Within ML-r2SCAN meta-GGA, a neutral vacancy on the Sn sublattice (V_Sn) in Mg1 Sc1 Sn1 (space group Cmcm, no. 63) (tin chemical potential at its upper limit) is found to have a change in net magnetisation of 0.0 μ_B.
Within ML-r2SCAN meta-GGA, Co1 In1 Mg2 Sc2 (space group P-6m2, no. 187) is found to have a R at λ = 450 nm of 51 %.
F6 Mg3 Mo1 Se2 (space group P-1, no. 2) was studied in ML-r²SCAN+U, where its density of states effective mass for electrons equals 5 m₀.
Within ML-r2SCAN meta-GGA, In6 Ni12 Sc3 Ta2 Zr1 (space group Pmmm, no. 47) is found to have an imaginary part of the interband dielectric function at 1 eV of 28.
Within ML-r2SCAN meta-GGA, monocalcium arsenate (space group P-1, no. 2) is found to have a centre of the most intense infrared absorption band of 3167 cm-1.
K1 Li1 Na1 P7 (space group Pbca, no. 61) was studied in ML-r²SCAN+rVV10, where its magnetization M equals 0.00 Bohr magnetons per atom.
As4 Br1 K1 O6 (space group P6/mmm, no. 191) (T = 300 K) was studied in ML-r²SCAN+rVV10, where its percentage contribution of tunneling to thermal conductivity equals 9.
Within ML-r²SCAN+U, Cr1 Nb6 O24 V3 (space group R3, no. 146) is found to have a first-order pressure coefficient of the electronic gap of -11 meV/GPa.
Cl1 F6 Ga1 O2 (space group P2/c, no. 13) was studied in ML-r²SCAN+rVV10 shifted to the HSE06 gap, where its 589 nm absorption coefficient due to k-conserving transitions equals 0 per μm.
Sc2NbH6 (space group Fm-3m) was studied in ML-r2SCAN meta-GGA, where its Fermi-level density of states equals 0.30 per eV per atom.
Within ML-r²SCAN+rVV10, CsUSbSe2F4 (space group C2/m) is found to have an energy distance to the next-lowest conduction band with the same spin orientation of 0.1 eV.
As1 Ba1 Be1 F1 (space group P4/nmm, no. 129) was studied in ML-r²SCAN shifted to the HSE06 gap, where its ideal solar cell efficiency for a 0.5 μm thick absorber with direct absorption only equals 14 %.
La1 Te2 Y1 (space group R3m, no. 160) was studied in ML-r²SCAN+rVV10, where its wavelength of the reflectance dip equals 510 nm.
Al1 Ni2 Pd1 Zr4 (space group P2₁/m, no. 11) was studied in ML-r2SCAN meta-GGA, where its −ε_1/ε_2 at 633 nm equals 0.1.
YCu3Sn (space group Cmcm) was studied in ML-r2SCAN meta-GGA, where its electronic density of states at the Fermi level N(E_F) equals 0.43 per eV per atom.
Mg1 Pd3 Rh4 (space group Pmmm, no. 47) was studied in ML-r2SCAN meta-GGA, where its modulus of elasticity in tension equals 214 GPa.
Within ML-HSE06 hybrid DFT, Si incorporated on the Al sublattice (Si_Al) in Al2 As4 Sr3 (space group C2/c, no. 15) (remark: further charges may be stable) is found to have a (0/−1) defect level below the bottom of the conduction band of 0.3 eV.
Within ML-r2SCAN meta-GGA, Cu2 Rh1 Sn1 (space group Cmcm, no. 63) is found to have an imaginary part of the interband dielectric function at 0.75 eV of 38.
Within ML-r2SCAN meta-GGA, Cu2RhTeS2 (space group Cc) is found to have a bulk/shear modulus ratio of 3.4.
K1 O3 Ti2 (space group P-4n2, no. 118) was studied in ML-r²SCAN+U, where its modulus of elasticity in tension equals 164 GPa.
La2Sn2O7 (space group Fd-3m) was studied in ML-r2SCAN meta-GGA, where its vibrational Helmholtz energy A_vib at 298 K equals 31 meV per atom.
Within ML-r²SCAN+rVV10, F9 O1 Sc1 V2 (space group R-3, no. 148) is found to have a mass per unit volume of 3.2 g/cc.
Within ML-r2SCAN meta-GGA, V9Fe15Sn12Rh4 (space group P21/m) is found to have a DOS at the Fermi level (SOC included) of 0.57 per eV per atom.
As1 F6 P1 S1 Te1 (space group P-4, no. 81) was studied in ML-r²SCAN+U, where its longitudinal elastic wave velocity (v_l) equals 2.4 km s⁻¹.
Within ML-r2SCAN meta-GGA, Ho2 O5 Sr2 (space group Pnma, no. 62) is found to have an energy separation ΔE to the next valence band of 0.00 eV.
Within ML-r2SCAN meta-GGA, Al4 Mg1 Rh5 (space group P4/mmm, no. 123) is found to have an rms electron group velocity at E_F of 7.7 ×10⁵ m/s.
Rb9 Sb10 Sn1 V4 (space group Pmn2₁, no. 31) was studied in ML-r2SCAN meta-GGA, where its energy change from FM to the most stable non-FM ordering equals 0 meV per magnetic atom.
Eu1 In1 Mo1 O6 (space group P312, no. 149) was studied in ML-r2SCAN meta-GGA, where its maximum shear piezoelectric coefficient d equals 17 pC/N.
Within ML-r2SCAN meta-GGA, Cu4AsPO8F2 (space group C2/c) is found to have a vibrational Helmholtz energy A_vib at 1000 K of -218 meV per atom.
Bi1 Pt3 Sr3 (space group Fddd, no. 70) was studied in ML-r2SCAN meta-GGA, where its DOS at the Fermi level (SOC included) equals 0.43 per eV per atom.
Co2IrS5 (space group C2/c) was studied in ML-r²SCAN+rVV10, where its maximum on-site magnetic moment equals 1.0 μ_B.
Within ML-r²SCAN+rVV10, Na4 O5 U1 (space group I4, no. 79) is found to have a density of states effective mass for electrons of 41 m₀.